## Mg₄Ag₅Ga₂(1 1 0) surface (C2/m, no. 12)
ML-r2SCAN results
work function φ: 4.01 eV

## Ti₃Si₂Ge(1 1 4) surface (I4̄, no. 82)
ML-r2SCAN results
work function φ: 4.25 eV

## Eu₂Pt₃Si₅(1 0 1) surface (Ibam, no. 72)
ML-r2SCAN results
work function φ: 4.00 eV

## Rh₂MoAl(1 0 2) surface (P4/mmm, no. 123)
ML-r2SCAN results
work function φ: 4.82 eV